# Learned estimates of DFT results for materials that may not exist (not simulated directly)

formula & space group & system & theory & remark & predicted surface bandgap E$_{g}$ [eV] \\
\hline
Al(SeO$_{4}$)F(11$\bar{2}$0) surface & P6$_{3}$cm & - & ML-r²SCAN & - & 3.70 \\
Ag1 H4 N5 Si6 & I$\bar{4}$2m & (110)-oriented surface & ML-r2SCAN+rVV10 & - & 1.97 \\
ZnSc2S4 & Fd-3m & (111) surface & ML-r²SCAN & - & 0.92 \\
La3NdTeO6S3 & P63/m & (10-10) surface & ML-r²SCAN & 4f levels left out & 1.67 \\
carbon bisulfide(100) surface & P2$_{1}$/c & - & ML-r2SCAN+rVV10 & - & 2.69 \\
Ba$_{3}$GeSb$_{2}$O$_{9}$(20$\bar{1}$) surface & C2/c & - & ML-r2SCAN+U & - & 1.31 \\
Zr$_{15}$GeO$_{32}$(001) surface & I$\bar{4}$2m & - & ML-r²SCAN & - & 3.95 \\
CaCo(SeO$_{3}$)$_{2}$(001) surface & Pnma & - & ML-r2SCAN+U & - & 3.36 \\
GeSiS3 & R-3m & (02-21) surface & ML-r2SCAN+rVV10 & - & 1.21 \\
CaCoFeF$_{6}$(101) surface & P4$_{2}$nm & - & ML-r2SCAN+U & - & 2.28 \\
Co$_{3}$VO$_{4}$(201) surface & Cmmm & - & ML-r2SCAN+U & - & 1.02 \\
NiCr$_{2}$S$_{4}$(100) surface & C2/m & - & ML-r²SCAN & - & 0.11 \\